Task: estimate the ML-DFT-r2SCAN result for intermetallic Rh2ScIn [Fm-3m, No. 225].
Answer: ε_2 at 5 eV excluding the intraband (Drude) term 10.8

Q: What does ML-r2SCAN+rVV10 give for a-ScGeBaOx (Sc:Ge:Ba = 69:17:14) (remark: a learned potential made the glass)?
A: The average coordination number of the cations is 5.84.

Task: estimate the ML-DFT-r2SCAN result for CeMgZn2 [R3].
Answer: DOS at the Fermi level 0.61 per eV per atom

Task: estimate the ML-r2SCAN+rVV10 result for C26H26N2S4 [F-43m, No. 216].
Answer: density of states effective mass of holes 14.7 m₀

Q: What does ML-r2SCAN+U give for Mg2SnBr2F4 [P-42_1c, No. 114]?
A: The hole eff. mass (c direction) is 5.0 m₀.

Task: estimate the ML-r2SCAN+rVV10 with HSE06 band edges result for a film of Pd(111) on InBr(010) (remark: this method failed a lab check).
Answer: hole injection barrier 0.53 eV

Task: estimate the ML-r2SCAN+rVV10 result for Y5GaTe4 [I4/m].
Answer: Young's modulus E 94 GPa

Task: estimate the ML-r2SCAN+U and HSE06 result for Ni2Ga2O5 [Cm].
Answer: square of the largest thickness-shear coupling factor k 2.0 %

Task: estimate the ML-r2SCAN+rVV10 result for Li16Ga7SbTe8 [Cmcm, No. 63].
Answer: stiffness coefficient c11 69 GPa

Q: What does ML-r2SCAN+rVV10 give for NaAg3HfSe4 [P-43m]?
A: The Debye temperature θ_D from the average phonon frequency is 234 K.

Q: What does ML-DFT-r2SCAN give for intermetallic Nb2Ru3Ga [Cmmm, No. 65]?
A: The ε_2 at 0.5 eV excluding the intraband (Drude) term is 40.0.

Task: estimate the ML-DFT-r2SCAN result for intermetallic La3Au3Al8 [C2/m, No. 12].
Answer: intensity reflection coefficient at 633 nm 59.4 %